Approximate values: calculated results with some random noise added.

Checked the approximate r2SCAN 3D migration energy E<sub>m</sub> (upper bound) for Ar migration by the interstitial mechanism in SiC (P63mc, 4H, charge 0) (remark: At the highest saddle the closed shell isn't the lowest electronic state) and got about 2.7 eV.
System: migration of the N<sub>O</sub>–V<sub>O</sub> pair in ZnO (zinc monoxide) (1+ charge state); functional: approximate r2SCAN; 3D migration energy E<sub>m</sub> (upper bound): 1.4 eV.
Density functional theory with approximate r2SCAN puts the 3D migration energy E<sub>m</sub> (upper bound) for vanadium diffusing interstitially in monoclinic hafnium(IV) oxide (2+ charge state, unpaired electrons: 3) at about 3.3 eV.
This section concerns In diffusing interstitially in polar orthorhombic hafnium(IV) oxide (1+ charge state), whose (0 1 0) in-plane migration barrier (upper bound) in approximate r2SCAN is about 1.3 eV.
Approximate r2SCAN 3D migration energy E<sub>m</sub> (upper bound) for Au diffusing interstitially in zircon-type hafnium(IV) silicate (1+ charge state): about 2.63 eV.
